Machine-learning estimates for possibly hypothetical materials.

ML-r2SCAN predicts that Ta8GaFe2Ge (space group Imma) has a plasma frequency of 2.09 eV. an ML model of a learned potential predicts that melt-quenched amorphous Ge9As7Sb18Se66 has a density of 4.62 g/cm³. ML-r²SCAN+rVV10 gives Cs2SrU2S7 (space group I4/mmm) a mean electron mass of 8.0 electron masses. ML-HSE06 gives an Ag-on-Cd substitution in CdS (space group P6_3mc) (remark: further charges may be stable) a transition level above valence band (0/-1) of 0.67 eV.